## Ba$_{3}$In$_{2}$(AsO$_{4}$)$_{4}$(100) surface [P2$_{1}$/c, #14]
ML-r²SCAN results
E$_{vac}$ − E$_{VBM}$: 6.44 eV

## Gd$_{7}$Pt$_{16}$NbO$_{32}$ [P1, #1]
ML-r²SCAN+U results
E$_{form}$: -1.81 eV per atom

## largely disordered OsY on top of HfO$_{2}$
ML-r²SCAN results
remark: a learned potential made the glass
work of separation W$_{sep}$ without relaxation: 4.17 J m-2

## K$_{5}$Si$_{2}$P$_{4}$ [I2$_{1}$2$_{1}$2$_{1}$, #24]
ML-r²SCAN+rVV10 results
predicted E$_{g}$: 0.65 eV

## Ta$_{8}$Re$_{12}$Mo$_{2}$W$_{3}$C$_{15}$ [P-6m2, #187], interchange of one C atom and one Re atom, charge: 0
ML-r²SCAN results
close anti-site pair energy: 6.46 eV

## orthorhombic CrB(010) on orthorhombic Sr$_{2}$Ta$_{2}$O$_{7}$(010)
ML-r²SCAN+rVV10 with HSE06 band edges results
remark: this method failed a lab check
electron barrier height: 0.05 eV

## cubic ScS(100) grown on L12 VIr$_{3}$(100)
ML-r²SCAN+rVV10 results
remark: this method failed a lab check
work of separation W$_{sep}$: 3.29 J m-2

## amorphous Si81B10Hf9 oxide
ML-r²SCAN with HSE06's shift results
remark: a learned potential made the glass; this method failed a lab check
predicted Tauc gap energy E$_{T}$: 6.80 eV

## Nb$_{3}$Au$_{2}$ deposited on GaN(000-1)
ML-r²SCAN with HSE06 band edges results
remark: this method failed a lab check
electron barrier height: 1.02 eV

## RbLiSnCl$_{6}$ [P312, #149]
ML-r²SCAN+rVV10 results
E$_{form}$: -1.69 eV per atom

## hexagonal V$_{2}$AlC(0001) on cubic RbH(100)
ML-r²SCAN+rVV10 with HSE06 band edges results
remark: this method failed a lab check
electron barrier height: 0.54 eV

## crystalline Zr$_{3}$W on top of SiO$_{2}$
ML-r²SCAN results
remark: a learned potential made the glass
work of separation W$_{sep}$ without relaxation: 3.22 J m-2

## Rh(001) coating on InTaO$_{4}$(−111)
ML-r²SCAN+rVV10 with HSE06 band edges results
electron barrier height: 2.30 eV

## Al$_{0.125}$Ga$_{0.875}$As$_{0.4375}$P$_{0.5625}$/In$_{0.25}$Al$_{0.3125}$Ga$_{0.4375}$As$_{0.0625}$P$_{0.9375}$ heterostructure on a (001) AlP substrate
ML-HSE06 with spin–orbit coupling results
remark: this method failed a lab check
valence band offset of Al$_{0.125}$Ga$_{0.875}$As$_{0.4375}$P$_{0.5625}$ with respect to In$_{0.25}$Al$_{0.3125}$Ga$_{0.4375}$As$_{0.0625}$P$_{0.9375}$: 0.27 eV

## vanadium diiodide [C2/m, #12]
ML-r²SCAN+U+rVV10 and HSE06 results
ion-clamped dielectric constant: 4.51

## ScPd on ZnSe(001)
ML-r²SCAN with HSE06 band edges results
remark: this method failed a lab check
electron barrier height: 0.66 eV

## non-crystalline Ga$_{0.65}$Ge$_{0.21}$W$_{0.14}$O$_{x}$
ML-r²SCAN with HSE06's shift results
remark: a learned potential made the glass; this method failed a lab check
predicted Tauc gap energy E$_{T}$: 4.23 eV

## tetragonal TiAl(101) on orthorhombic antiperovskite Sr$_{3}$SiO(010)
ML-r²SCAN+rVV10 with HSE06 band edges results
remark: this method failed a lab check
electron barrier height: 0.75 eV

## cubic SiGe(110) covered by post-perovskite CaPtO$_{3}$(110)
ML-r²SCAN+rVV10 with HSE06 band edges results
valence band offset of CaPtO$_{3}$ with respect to SiGe: -0.94 eV

## Ba(O$_{2}$)F$_{3}$ [P-1, #2]
ML-r²SCAN results
electronic part of the relative permittivity at the r²SCAN level: 2.83

## ordered As$_{2}$Se$_{1.5}$S$_{1.5}$ [P31m, #157]
ML-r²SCAN results
G-modulus: 15.4 GPa

## Cs$_{2}$Ni$_{3}$Se$_{4}$(112) surface [Ibam, #72], from the bulk band edges
ML-HSE06 results
E$_{vac}$ − E$_{VBM}$: 4.88 eV

## non-crystalline Zr$_{0.71}$Si$_{0.16}$La$_{0.13}$O$_{x}$
ML-r²SCAN+rVV10 results
remark: a learned potential made the glass
volumetric mass density: 5.16 g/cm^3

## BC8 silicon(111) surface
ML-r²SCAN results
E$_{surf}$: 1.20 J m-2